Estimates, from a fitted model

Columns: ML-estimated ΔH_f [eV atom⁻¹]; ML-estimated linear coefficient of thermal expansion [10⁻⁶/K]; ML-estimated bulk modulus [GPa]; ML-estimated thermal conductivity λ [W/(cm K)]; ML-estimated melting point [K]
IH2AgO [Cmcm]: -0.65 26 20.0 0.0063 540
Bi3I2Br11: -0.55 30 12.6 0.00405 520
NaH2BrO: -1.36 32 20.8 0.0141 580
Li2Sm: 0.00 28 20.4 0.136 690
La4In3: -0.55 14 47.7 0.0098 1300
PtF3: -1.24 18 34.8 0.0325 710
Sb2Se5: -0.17 20 20.8 0.0096 680
ErI3O12: -0.75 21 49.2 0.0248 770
CsAg2Se2: -0.59 32 30.7 0.0119 1000
Ga2CoPd [Pm-3m]: -0.50 15 164 0.244 1300
Rb8SnO6: -1.52 25 33.2 0.0094 1000
Si2Pd: -0.33 11 139 0.295 1200
Fe0.94Ni1.06: -0.06 12 176 1.37 1700
Y6Pb2S4O11: -2.76 11 93 0.0161 1600
BiN6: 0.74 25 23.1 0.0238 520
LaPd2 [Fd-3m]: -0.85 13 108 0.214 1600